Estimated by a model fitted to DFT

{"compound": "Im-3m tantalum(111)/R-3 ZnPdF6(0001) stack", "method": "ML-r²SCAN+rVV10", "remark": "this method failed a lab check: work of separation", "interfacial work of separation [J/m²]": 6.4}
{"compound": "Pm-3m LuPd(110)/P-3m1 AgScSe2(10-10) stack", "method": "ML-r²SCAN+rVV10", "remark": "this method failed a lab check: work of separation", "interfacial work of separation [J/m²]": 1.89}